Estimated by a model fitted to DFT

ML-HSE06 run on HfSiO4 (space group I41/amd), Ge on Hf's site next to interstitial Hf (remark: shallow levels aren't counted) finished: +4/+2 thermodynamic level (from VBM) = 2.83 eV
estimated HSE06 run on anatase TiO2, complex of one Zn atom in place of a host Ti atom and interstitial F at nearest-neighbour separation (remark: shallow levels aren't counted) finished: -1/-3 level, VBM-referenced = 1.48 eV
surrogate HSE06 run on 2H-WSe2 (space group P63/mmc), 1NN complex of an interstitial H atom with Ag on the W sublattice (remark: shallow levels aren't counted) finished: energy of the 0/-1 transition above the valence band top = 0.52 eV
estimated HSE06 run on 2H-MoS2, single Nb atom replacing Mo in the first coordination shell of Si substituting for Mo (remark: shallow levels aren't counted) finished: location of ε(-2/-3) above the valence band edge = 1.26 eV
ML-estimated HSE06 run on Hf0.5Zr0.5O2 in hafnia's polar orthorhombic form, with Hf and Zr in alternate (001) planes, Sc occupying one Zr site in the first coordination shell of the Te-on-O substitution (remark: shallow levels aren't counted) finished: transition level above valence band (+5/+3) = 1.09 eV
ML-estimated HSE06 run on monoclinic HfO2 (space group P21/c), Si on Hf's site next to interstitial Hf (remark: shallow levels aren't counted) finished: transition level for +3/+2 relative to the VBM = 3.34 eV
surrogate HSE06 run on diamond cubic Si (space group Fd-3m), S on Si's site next to interstitial vanadium (V, which isn't a vacancy) (remark: shallow levels aren't counted) finished: (2+/+) level relative to the valence band maximum = 0.04 eV
estimated HSE06 run on monoclinic Ga2O3, Li-on-Ga substitution next to one Cd atom in place of a host Ga atom (remark: shallow levels aren't counted) finished: (-1/-2) level measured from the valence band maximum = 1.91 eV
ML-predicted HSE06 run on C (space group Fd-3m), Sc_C-Sn_C pair (remark: shallow levels aren't counted) finished: transition level for 0/-1 relative to the VBM = 3.99 eV
ML-estimated HSE06 run on bulk 2H-WS2, Cl on S's site next to interstitial Na (remark: shallow levels aren't counted) finished: thermodynamic charge transition level (+1/0) from the valence band = 1.39 eV
surrogate HSE06 run on low quartz (SiO2), complex of one K atom in place of a host Si atom and S substituting for O at nearest-neighbour separation (remark: shallow levels aren't counted) finished: transition level above valence band (+1/-1) = 2.44 eV
ML-predicted HSE06 run on sapphire (Al2O3), Be_Al-P_O complex (remark: shallow levels aren't counted) finished: energy of the 0/-1 transition above the valence band top = 3.43 eV
surrogate HSE06 run on rhombohedral LaAlO3, Ga on the La site paired with substitutional Re on the Al sublattice (remark: shallow levels aren't counted) finished: -2/-3 level, VBM-referenced = 4.99 eV
estimated HSE06 run on sinoite (Si2N2O), F on N's site next to interstitial Ni (remark: shallow levels aren't counted) finished: transition level above valence band (+3/+2) = 0.31 eV
ML-predicted HSE06 run on wurtzite AlN, one Fe atom in an interstitial position and the Si_Al substitutional defect on neighbouring sites (remark: shallow levels aren't counted) finished: ε(+1/-1) referenced to the valence band edge = 5.02 eV
ML-predicted HSE06 run on CuAu-type InGaAs2, substitutional Ag on the Ga site and the C_As substitutional defect side by side, an ordered alloy (remark: shallow levels aren't counted) finished: -1/-2 ionization level above the VBM = 0.39 eV
ML-predicted HSE06 run on InGaZnO4 (space group P2/m), Si occupying one Ga site with a single O vacancy as its nearest neighbour, an ordered alloy (remark: shallow levels aren't counted) finished: +3/+1 level, VBM-referenced = 2.45 eV
ML-estimated HSE06 run on BN (space group F-43m), Y on B's site next to interstitial Be (remark: shallow levels aren't counted) finished: thermodynamic charge transition level (+2/0) from the valence band = 4.12 eV
estimated HSE06 run on zinc blende silicon carbide, complex of an interstitial H atom and an interstitial vanadium atom (remark: shallow levels aren't counted) finished: trap level Et − Ev (0/+) = 1.73 eV
estimated HSE06 run on hexagonal La2O3, nickel interstitial beside interstitial nitrogen (remark: shallow levels aren't counted) finished: position of the +3/+2 level above the VBM = 2.06 eV
ML-predicted HSE06 run on c-diindium trioxide, Fe at an interstitial site complexed with vanadium at an interstitial site (remark: shallow levels aren't counted) finished: transition level ε(2+/+) measured from the VBM = 2.25 eV
ML-HSE06 run on alpha-GaN, nearest-neighbor pair of an extra, interstitial nickel atom and an aluminum atom occupying a gallium site (remark: shallow levels aren't counted) finished: transition level above valence band (+1/0) = 1.83 eV
surrogate HSE06 run on zinc-blende ZnTe, copper in place of one zinc atom next to hafnium substituting for zinc (remark: shallow levels aren't counted) finished: transition level for +1/-1 relative to the VBM = 1.73 eV
ML-estimated HSE06 run on CaF2 (space group Fm-3m), V_F-Li_i pair (remark: shallow levels aren't counted) finished: +1/0 level relative to the VBM = 7.2 eV
ML-predicted HSE06 run on bromellite (BeO), Te-on-O substitution directly beside F at a site normally held by O (remark: shallow levels aren't counted) finished: thermodynamic charge transition level (+2/+1) from the valence band = 1.51 eV
ML-estimated HSE06 run on zinc-blende CdTe, complex of interstitial Cu and interstitial Fe (remark: shallow levels aren't counted) finished: transition level above valence band (+3/+2) = 0.07 eV
estimated HSE06 run on m-ZrO2, complex of an Y atom occupying a Zr site and a Zr vacancy (remark: shallow levels aren't counted) finished: ε(-1/-3) above the valence band maximum = 2.14 eV
ML-HSE06 run on rutile SnO2, 1NN complex of Li substituting for Sn with the Ga-on-Sn substitution (remark: shallow levels aren't counted) finished: location of ε(-3/-4) above the valence band edge = 2.55 eV
ML-estimated HSE06 run on zinc-blende ZnS, F replacing a S atom paired with Ti in place of one Zn atom (remark: shallow levels aren't counted) finished: +2/+1 level, VBM-referenced = 1.32 eV
surrogate HSE06 run on zinc-blende GaAs, Ag atom occupying a Ga site paired with a Re atom occupying a Ga site (remark: shallow levels aren't counted) finished: transition level above valence band (-1/-2) = 1.16 eV
ML-predicted HSE06 run on cubic Y2O3 (space group Ia-3), complex of Sn substituting for Y and a Ta_Y substitution (remark: shallow levels aren't counted) finished: ε(-2/-3) − E_V = 5.5 eV
ML-HSE06 run on rock-salt MgO, Hf_Mg-Fe_i complex (remark: shallow levels aren't counted) finished: thermodynamic charge transition level (+5/+4) from the valence band = 0.71 eV